Estimated by a model fitted to DFT

cubic CdS(100) with a SrO(100) overlayer by ML-r²SCAN+rVV10 → work of separation 0.84 J/m²